Estimated by a model fitted to DFT

1. 4H-SiC, nitrogen–gallium complex (N$_\text{i}$–Ga$_\text{Si}$): estimated HSE06 (remark: shallow levels aren't counted) acceptor ionization energy (0/1−) 1.75 eV
2. HfZrO4 [Pc], Mn on Hf's site next to a vacancy of Hf, an ordered alloy: estimated HSE06 (remark: shallow levels aren't counted) E(6−/7−) - E$_{VBM}$ 5.32 eV
3. monoclinic HfO$_{2}$, carbon–fluorine complex (C$_\text{i}$–F$_\text{O}$): estimated HSE06 (remark: shallow levels aren't counted) E(2−/3−) - E$_{VBM}$ 5.32 eV
4. α-Al$_{2}$O$_{3}$, magnesium–arsenic complex (Mg$_\text{Al}$–As$_\text{O}$): ML-predicted HSE06 (remark: shallow levels aren't counted) E(5+/4+) - E$_{VBM}$ 0.11 eV
5. monoclinic ZrO$_{2}$ [P2$_{1}$/c, No. 14], iron–phosphorus complex (Fe$_\text{i}$–P$_\text{O}$): surrogate HSE06 (remark: shallow levels aren't counted) E(2+/1+) - E$_{VBM}$ 2.28 eV